# Machine-learning estimates for materials that may not exist (not simulated directly)

[ML-r²SCAN+rVV10] Zr2Te4O11Br2 (P-1): effective mass (holes) = 1.72 m0
[ML-r²SCAN+rVV10] AgCaScTe₃ (C2/m, no. 12): effective mass (holes) = 0.34 m0
[ML-r²SCAN+rVV10] Rb₂S₅U₂ (Cmce, no. 64): effective mass (holes) = 5.8 m0
[ML-r2SCAN] La2GaAlO6 (R-3): effective mass (holes) = 1.75 m0
[ML-r²SCAN+rVV10] Cl₇CuRb₂ (I4/mmm, no. 139): effective mass (holes) = 1.61 m0
[ML-r2SCAN] MgZrN2 (P3m1): effective mass (holes) = 0.98 m0
[ML-r²SCAN+rVV10] cesium sodium lanthanum chloride (Fm3̄m, no. 225): effective mass (holes) = 2.73 m0
[ML-r²SCAN+U] SrLa2MnO6 (C2): effective mass (holes) = 4.7 m0
[ML-r²SCAN+rVV10] C13H19ClGeN2 (P-1): effective mass (holes) = 7.2 m0
[ML-r²SCAN+rVV10] tin(IV) bromide (P2₁/c, no. 14): effective mass (holes) = 4.7 m0
[ML-r²SCAN+rVV10] As₅BeGa₄Li (I4̄, no. 82): effective mass (holes) = 0.40 m0
[ML-r²SCAN+rVV10] O₃TlY (P2₁, no. 4): effective mass (holes) = 3.16 m0
[ML-r²SCAN+rVV10] B₁₈H₁₃NSi₂ (P1̄, no. 2): effective mass (holes) = 8.2 m0
[ML-r²SCAN+rVV10] Na₂Po₂Zn (Ibam, no. 72): effective mass (holes) = 0.77 m0
[ML-r2SCAN] CaGaGdHfO₆ (Pc, no. 7): effective mass (holes) = 4.1 m0
[ML-r²SCAN+U] BaCoLaO₆Tc (P2₁/m, no. 11): effective mass (holes) = 4.2 m0
[ML-r²SCAN+rVV10] BaS₁₂SnSr₃W₃ (P1̄, no. 2): effective mass (holes) = 2.40 m0
[ML-r2SCAN] Ag₆GeS₃Se₆Sn₂ (Pnma, no. 62): effective mass (holes) = 1.24 m0
[ML-r2SCAN] CsF₅MnTl₂ (P4/mbm, no. 127): effective mass (holes) = 10.7 m0
[ML-r²SCAN+U] BCr₂LaO₈ (I4̄m2, no. 119): effective mass (holes) = 4.6 m0
[ML-r²SCAN+U] CuF₅Ga (P6̄2m, no. 189): effective mass (holes) = 15.0 m0
[ML-r²SCAN+rVV10] In4(As2S6)3 (P21/c): effective mass (holes) = 1.87 m0
[ML-r²SCAN+rVV10] H₁₈C₈N₁₀O₅ (P1̄, no. 2): effective mass (holes) = 8.3 m0
[ML-r²SCAN+U] Co₂Ge₄O₁₄Sr₃ (Cm, no. 8): effective mass (holes) = 8.5 m0
[ML-r²SCAN+rVV10] Br₄Sb₂Se (P1, no. 1): effective mass (holes) = 2.06 m0
[ML-r²SCAN+rVV10] As₂F₂OSb₂Sr₈ (P1̄, no. 2): effective mass (holes) = 0.76 m0
[ML-r²SCAN+rVV10] GePH₈CNO₃ (Pna2₁, no. 33): effective mass (holes) = 3.23 m0
[ML-r²SCAN+rVV10] AgCe₃K₃S₄Te₄ (P1, no. 1): effective mass (holes) = 1.97 m0
[ML-r2SCAN] rubidium niobate (Cmcm, no. 63): effective mass (holes) = 3.5 m0
[ML-HSE06 with spin-orbit coupling where it matters, averaged at 300 K, over all directions] NaS₄Ti (C2/c, no. 15): direction-averaged hole mass from HSE06 = 1.29 m0
[ML-HSE06 with spin-orbit coupling where it matters, averaged at 300 K, over all directions] S₃₁Sn₁₆Te (R3m, no. 160): direction-averaged hole mass from HSE06 = 1.63 m0
[ML-r2SCAN] Li4TlRuO6 (C2): effective mass (holes) = 5.2 m0